Estimates for ideal, clean interfaces

surrogate r²SCAN+rVV10 predicts that orthorhombic chromium monoboride (010) deposited on vacancy-ordered double perovskite cesium zirconium chloride (100) (remark: this method failed a lab check: work of separation) has a work of separation of 0.22 J/m^2.
surrogate r²SCAN+rVV10 gives Al3Sc(111) on BaO-ended BaSnO3(001) (cubic perovskite structure) (remark: this method failed a lab check: a work of adhesion's change between two substrates) a work of separation of 0.92 J/m^2.
surrogate r²SCAN+rVV10 predicts that Pnma Ni3B(010) on P-6m2 WN(10-10) has a work of separation of 2.93 J/m^2.
surrogate r²SCAN+rVV10 predicts that face-centered cubic palladium(100) deposited on cubic zinc telluride (110) (remark: this method failed a lab check: work of separation) has a work of separation of 2.01 J/m^2.
surrogate r²SCAN+rVV10 gives P-6m2 WN(10-10) on P-3m1 Ba5Nb4O15(0001) (remark: this method failed a lab check: work of separation) a work of separation of 0.65 J/m^2.
surrogate r²SCAN+rVV10 predicts that Pm-3m ScPd3(100) on Fm-3m HoTe(100) has a work of separation of 2.41 J/m^2.
surrogate r²SCAN+rVV10 gives Cmcm VB(010) on F-43m YNiBi(100) (remark: this method failed a lab check: work of separation) a work of separation of 2.86 J/m^2.
surrogate r²SCAN+rVV10 predicts that NaCl-type erbium arsenide (100) deposited on monoclinic molybdenum dioxide (010) has a work of separation of 1.3 J/m^2.
surrogate r²SCAN+rVV10 gives hexagonal scandium monotelluride (101̄0) deposited on tetragonal Ba₂ZnN₂(101) (remark: this method failed a lab check: work of separation) a work of separation of 0.4 J/m^2.
surrogate r²SCAN+rVV10 predicts that tetragonal rubidium tetrafluoroaluminate (100) deposited on wurtzite-stannite Cu₂MgSiS₄(010) has a work of separation of 0.32 J/m^2.
surrogate r²SCAN+rVV10 gives I41md NbP(101) on I4/mmm MoSi2(101) a work of separation of 3.1 J/m^2.
surrogate r²SCAN+rVV10 predicts that orthorhombic scandium digermanide (001) deposited on hexagonal nickel antimonide (101̄0) has a work of separation of 1.41 J/m^2.